{"compound": "ZnLi2GeO4", "space_group": "Pmn21, #31", "system": "(110) facet", "method": "ML-r2SCAN", "estimated surface band gap [eV]": 3.6}
{"compound": "LiBaSeF", "space_group": "P4/nmm, #129", "system": "(101) facet", "method": "ML-r2SCAN", "estimated surface band gap [eV]": 3.0}
{"compound": "IrZr2Am2GdO9", "space_group": "Amm2, #38", "system": "(113) facet", "method": "ML-r²SCAN+U", "estimated surface band gap [eV]": 0.2}
{"compound": "FeBaF5", "space_group": "P21/c, #14", "system": "(010) facet", "method": "ML-r²SCAN+U", "estimated surface band gap [eV]": 3.4}
{"compound": "CuAs2", "space_group": "P21/c", "system": "(011) surface", "method": "ML-r2SCAN", "estimated surface band gap [eV]": 0.2}
{"compound": "C7H14Zn2N4S2", "space_group": "P-1, #2", "system": "(001) facet", "method": "ML-r²SCAN+rVV10", "estimated surface band gap [eV]": 3.7}
{"compound": "K8As2Te", "space_group": "R-3m", "system": "(10-14) surface", "method": "ML-r2SCAN", "estimated surface band gap [eV]": 0.7}
{"compound": "Cd5Nb4O15", "space_group": "P-3c1", "system": "(0001) surface", "method": "ML-r2SCAN", "estimated surface band gap [eV]": 3.0}
{"compound": "InMgCuTe3", "space_group": "C2221, #20", "system": "(100) facet", "method": "ML-r2SCAN", "estimated surface band gap [eV]": 0.9}
{"compound": "Ba2Nb6O15(SeO3)2", "space_group": "C2/m", "system": "(001) surface", "method": "ML-r2SCAN", "estimated surface band gap [eV]": 2.8}
{"compound": "Be5Se4S", "space_group": "R3m", "system": "(11-20) surface", "method": "ML-r2SCAN", "estimated surface band gap [eV]": 2.8}
{"compound": "V2ZrSrO8", "space_group": "P-3m1, #164", "system": "(0001) facet", "method": "ML-r2SCAN", "estimated surface band gap [eV]": 3.3}